Machine-learning estimates, not calculations

Compound	Theory	Remark	Work of separation (WoS) [J/m2]
orthorhombic Sr2Nb2O7(010) grown on rhombohedral SmSI(0001)	ML-predicted r2SCAN+rVV10	-	0.27
monoclinic Cu2GeS3(010) grown on perovskite GdGaO3(100)	ML-predicted r2SCAN+rVV10	-	1.27
Pm-3m ScAl3(111) on P-3m1 Ba3MgNb2O9(0001)	ML-predicted r2SCAN+rVV10	this method failed a lab check: work of separation	1.66
orthorhombic PtGe(001) grown on orthorhombic ZrGe2(021)	ML-predicted r2SCAN+rVV10	-	2.07
trigonal Ti6O(0001) grown on rhombohedral Ga2O3(0001)	ML-predicted r2SCAN+rVV10	this method failed a lab check: work of separation	3.06
Pm-3m Po(100) on I4/mmm Bi2O2Se(112)	ML-predicted r2SCAN+rVV10	this method failed a lab check: work of separation	0.54
rhombohedral NiS(02-21) grown on trigonal CaMg2N2(0001)	ML-predicted r2SCAN+rVV10	this method failed a lab check: work of separation	1.07
tetragonal Pd4Se(100) grown on pyrite-type CuS2(110)	ML-predicted r2SCAN+rVV10	-	2.38
ilmenite-type CaSnO3(01-12) grown on orthorhombic InS(101)	ML-predicted r2SCAN+rVV10	-	1.01
zinc-blende ZnTe(110) grown on cubic MgAl2O4(100)	ML-predicted r2SCAN+rVV10	-	0.92
half-Heusler YPtSb(110) grown on orthorhombic Ag3PS4(100)	ML-predicted r2SCAN+rVV10	-	1.37
Fm-3m InTe(110) on Pnnm FeP2(101)	ML-predicted r2SCAN+rVV10	this method failed a lab check: work of separation	1.2